- junction between β-Ga1.25Al0.75O3 and β-Al1.25In0.5Ga0.25O3 on a (−201) β-Al1.25In0.25Ga0.5O3 substrate: an ML model of a dielectric-dependent hybrid + spin-orbit coupling (remark: this method failed a lab check) conduction-band edge of β-Al1.25In0.5Ga0.25O3 above that of β-Al0.75Ga1.25O3 0.00 eV
- CuAu(101) bonded to Al-terminated aluminium diboride-type AlB2(0001): ML-r2SCAN+rVV10 (remark: this method failed a lab check) interfacial work of separation 2.66 J/m^2